1. PbAl2(MoO3)4 (space group P1): ML-HSE06 hybrid DFT estimated band gap 1.65 eV
2. ScNiGa2/Ga2AsSb(110): ML-r2SCAN meta-GGA interface energy 0.63 J/m^2
3. Zn0.375Mg0.625S0.1875Te0.8125/InP0.5625Sb0.4375 on ZnTe(001): ML-HSE06 + SOC (remark: this method failed a lab check) conduction band offset ΔEc (positive if lower in Zn0.375Mg0.625S0.1875Te0.8125) -1.01 eV
4. Fddd TiSi2(010) on I4/mmm Bi2O2Te(101): ML-r2SCAN+rVV10 with HSE06 band edges (remark: this method failed a lab check) barrier height ΦBn -0.59 eV